Machine-learning estimates, not calculations

estimated HSE06 predicts that the first-neighbour pair formed by C on the O sublattice and the Sn_Al substitutional defect in sapphire (Al2O3) (remark: shallow levels aren't counted) has a location of ε(+5/+4) above the valence band edge of 1.11 eV. ML-estimated HSE06 predicts that the nearest-neighbour configuration of Al occupying one C site and Au at a site normally held by Si in 3C-SiC (remark: shallow levels aren't counted) has a +1/0 charge-state transition energy above the VBM of 0.51 eV.